1. Nb5Si3 contact on 6H-SiC(0001): ML-r2SCAN γ_int 2.48 J/m^2
2. MoSi2N4 monolayer supported on Cd(10-10): ML-r2SCAN+rVV10 with HSE06 band edges (remark: this method failed a lab check) φ_Bn 0.32 eV
3. Ag38H18Se12S2 (space group P-1): ML-r2SCAN+rVV10 effective mass (holes) 1.10 m0
4. indium monosulfide (space group Pnnm), Be_In: an ML model of the study of a defect (r2SCAN, against HSE06's band edges) (remark: further charges may be stable) ΔE_f of the defect at midgap under optimal growth conditions for its formation 1.70 eV
5. Y3Ag2Mg4 intermetallic (space group C2/m): ML-r2SCAN shear modulus G 23.1 GPa
6. Fe59W7Zr4B30 metallic glass: ML-r2SCAN (remark: a learned potential made the glass; the modulus is about 15% above a fully relaxed glass's) Young's modulus (Y) 198 GPa
7. HgSc2S4 (space group I-4), (100) surface, from the bulk band edges: ML-r2SCAN ionisation energy 6.82 eV
8. tetragonal NbP(101)/tetragonal InGaP2(100) [zincblende (110)]: ML-r2SCAN+rVV10 (remark: this method failed a lab check) ideal work of separation 1.88 J/m^2
9. Co2Mo5Ir7Pd3 intermetallic (space group Fd-3m), (2 1 0) slab: ML-r2SCAN E_surf 2.73 J/m^2
10. crystalline Ta3HfN4 on amorphous HfO2 with 4.5 O/nm² between them: ML-r2SCAN (remark: a learned potential made the glass) work per unit area to separate the interface without relaxation 4.91 J/m^2
11. a-Si0.8Mg0.2O0.938N0.575: ML-r2SCAN (remark: a learned potential made the glass) formation energy -2.13 eV atom⁻¹
12. Ti2SiTeO8 (space group Pca21), (111) surface: ML-r2SCAN+rVV10 E_surf 0.97 J/m^2